| formula | functional | remark | hole barrier from the first layer into the second [eV] |
|---|---|---|---|
| BaₓPb₁₋ₓSnO₃ (x = 0.5)/SrSnO₃ heterojunction, pseudomorphic on BaZrO₃(001) | an ML model of a dielectric-dependent hybrid + spin-orbit coupling | this method failed a lab check | 0.52 |
| BaTiO₃/Ba₀.₅Sr₀.₅Zr₀.₇₅Sn₀.₂₅O₃ heterojunction, pseudomorphic on SrSnO₃(001) | an ML model of a dielectric-dependent hybrid + spin-orbit coupling | this method failed a lab check | 0.91 |
| PbSnO₃/BaHfₓTi₁₋ₓO₃ (x = 0.25) heterojunction, pseudomorphic on Sr₀.₅Pb₀.₅SnO₃(001) | an ML model of a dielectric-dependent hybrid + spin-orbit coupling | this method failed a lab check | 0.46 |
| β-Al₀.₂₅In₀.₂₅Ga₁.₅O₃/β-AlInₓGa₁₋ₓO₃ (x = 0.25) heterojunction, pseudomorphic on β-Al₁.₂₅In₀.₂₅Ga₀.₅O₃(001) | an ML model of a dielectric-dependent hybrid + spin-orbit coupling | this method failed a lab check | 0.16 |
| LaInO₃/BaTiO₃ heterojunction, pseudomorphic on Ba₀.₅Sr₀.₅HfO₃(001) | an ML model of a dielectric-dependent hybrid + spin-orbit coupling | this method failed a lab check | -0.30 |
| PbHfO₃/BaₓSr₁₋ₓZrO₃ (x = 0.5) heterojunction, pseudomorphic on PbSn₀.₅Ti₀.₅O₃(001) | an ML model of a dielectric-dependent hybrid + spin-orbit coupling | this method failed a lab check | 1.23 |
| SrHfO₃/PbZrₓGe₁₋ₓO₃ (x = 0.5) heterojunction, pseudomorphic on SrTiO₃(001) | an ML model of a dielectric-dependent hybrid + spin-orbit coupling | this method failed a lab check | -1.17 |
| SrₓPb₁₋ₓSnO₃ (x = 0.5)/BaₓPb₁₋ₓSnO₃ (x = 0.5) heterojunction, pseudomorphic on Sr₀.₅Pb₀.₅HfO₃(001) | an ML model of a dielectric-dependent hybrid + spin-orbit coupling | this method failed a lab check | 0.43 |
| BaₓSr₁₋ₓTiO₃ (x = 0.5)/SrTiₓGe₁₋ₓO₃ (x = 0.75) heterojunction, pseudomorphic on SrTiO₃(001) | an ML model of a dielectric-dependent hybrid + spin-orbit coupling | this method failed a lab check | 0.15 |
| β-(InₓGa₁₋ₓ)₂O₃ (x = 0.125)/β-(AlₓGa₁₋ₓ)₂O₃ (x = 0.375) heterojunction, pseudomorphic on β-Al₀.₅Ga₁.₅O₃(001) | an ML model of a dielectric-dependent hybrid + spin-orbit coupling | this method failed a lab check | 0.09 |
| NaₓAg₁₋ₓTaO₃ (x = 0.5)/CaSnO₃ heterojunction, pseudomorphic on Ba₀.₅Pb₀.₅TiO₃(001) | an ML model of a dielectric-dependent hybrid + spin-orbit coupling | this method failed a lab check | 1.13 |
| KSbO₃/BaₓPb₁₋ₓTiO₃ (x = 0.5) heterojunction, pseudomorphic on AgTaO₃(001) | an ML model of a dielectric-dependent hybrid + spin-orbit coupling | this method failed a lab check | -1.37 |